Estimates for ideal, clean interfaces

[ML-r2SCAN+rVV10] orthorhombic MoO3(100)/rhombohedral NaLuS2(10-14) interface: interfacial work of separation = 0.69 J m⁻²
[ML-r2SCAN+rVV10] face-centered cubic Au(100)/hexagonal BaAg5(0001) interface: interfacial work of separation = 2.43 J m⁻²